# Machine-learning estimates for possibly hypothetical materials (not first-principles results)

With an ML model of a learned potential, we obtain for Si0.53Ti0.47O1.085N0.61 glass a mass density of 3.37 g cm⁻³.
Calculations on amorphous Ge7Si6Te79Se8 with an ML model of a learned potential yield a mass density of 5.26 g cm⁻³.
Calculations on amorphous Al45Y35Si15La5 oxide with an ML model of a learned potential yield a mass density of 3.93 g cm⁻³.
With an ML model of a learned potential, we obtain for Si11Se58S31 glass a mass density of 3.11 g cm⁻³.
With an ML model of a learned potential, we obtain for Si5As13Te82 glass a mass density of 5.51 g cm⁻³.
Calculations on (SiO2)0.889(Al2O3)0.067(Ta2O5)0.044 glass with an ML model of a learned potential yield a mass density of 2.61 g cm⁻³.
With an ML model of a learned potential, we obtain for amorphous Si86Mg8Ti6 oxide a mass density of 2.23 g cm⁻³.
With an ML model of a learned potential, we obtain for amorphous Si26Ga4S70 a mass density of 1.79 g cm⁻³.
With an ML model of a learned potential, we obtain for amorphous Si87Al13 oxynitride with 40% N a mass density of 2.67 g cm⁻³.
With an ML model of a learned potential, we obtain for Ga3Ge31Se34S32 glass a mass density of 3.40 g cm⁻³.
Calculations on Ge17Si19Te64 glass with an ML model of a learned potential yield a mass density of 4.67 g cm⁻³.
With an ML model of a learned potential, we obtain for Ga16Ge9Si6Se69 glass a mass density of 4.07 g cm⁻³.
Calculations on (SiO2)0.773(Y2O3)0.19(La2O3)0.037 glass with an ML model of a learned potential yield a mass density of 3.45 g cm⁻³.
With an ML model of a learned potential, we obtain for amorphous Sb69Ta31 oxynitride with 10% N a mass density of 5.65 g cm⁻³.
With an ML model of a learned potential, we obtain for (SiO2)0.802(Y2O3)0.198 glass a mass density of 3.21 g cm⁻³.
With an ML model of a learned potential, we obtain for (Y2O3)0.362(SiO2)0.551(Al2O3)0.087 glass a mass density of 3.94 g cm⁻³.